Output of a DFT surrogate for possibly hypothetical materials:

As2S3 (space group P21, No. 4)
functional: ML-r2SCAN+D4
remark: without LO-TO splitting
highest optical phonon frequency at Γ: 397 cm-1

amorphous In39Ge31Sn20W10 oxide
functional: ML-r2SCAN+rVV10
remark: a learned potential made the glass
material density: 6.06 g/cm^3

KScSiO4 (space group P212121)
functional: ML-r2SCAN meta-GGA
high-frequency dielectric constant ε_∞: 2.99

FrCuTe3Se (space group P212121)
functional: ML-r2SCAN+rVV10
effective mass of electrons: 0.55 m0

Zn2Cu2S2ClF (space group P1, No. 1), sulfur vacancy
functional: ML-HSE06 hybrid DFT
remark: further charges may be stable
(+/0) charge transition level above the VBM: 0.57 eV

Nb5Rh6Ag (space group Immm, No. 71)
functional: ML-r2SCAN meta-GGA
plasma frequency ω_p: 3.23 eV

In0.0625Ga0.9375As0.4375P0.5625/In0.25Al0.75P on GaAs(001)
functional: ML-HSE06 + spin-orbit coupling
remark: this method failed a lab check
VBO (In0.0625Ga0.9375As0.4375P0.5625 relative to In0.25Al0.75P): 0.65 eV

glassy Zr51Se49
functional: ML-r2SCAN+rVV10
remark: a learned potential made the glass
Young's modulus: 87 GPa

SnP2IrRuO10 (space group P-1, No. 2)
functional: ML-r2SCAN+U
rigidity modulus: 64 GPa

glassy Si0.76Zr0.18Ca0.06O0.48N0.97
functional: ML-r2SCAN meta-GGA
remark: a learned potential made the glass
static dielectric constant ε_0: 10.8

glassy Bi2O3-Ga2O3-GeO2 (molar ratio 68.3:24:7.7)
functional: ML-r2SCAN+rVV10
remark: a learned potential made the glass
Young's modulus: 48.9 GPa

CaLaAgSe2S (space group Cmcm, No. 63), (110) facet, from the bulk band edges
functional: ML-HSE06 hybrid DFT
ionisation energy: 5.78 eV

TbMgB5O10 (space group Cc, No. 9), (100) facet
functional: ML-r2SCAN meta-GGA
surface formation energy: 0.91 J/m^2

Li3Zn4SbO8 (space group P-4, No. 81), (110) facet
functional: ML-r2SCAN meta-GGA
ionisation energy: 5.95 eV

MgAu6Sb (space group P4/mmm, No. 123), neutral gold vacancy, in the gold-rich limit
functional: ML-r2SCAN meta-GGA
E_f: 0.07 eV

RuAl (110)/ML phosphorene junction
functional: ML-r2SCAN+rVV10
work of separation without relaxation: 3.83 J/m^2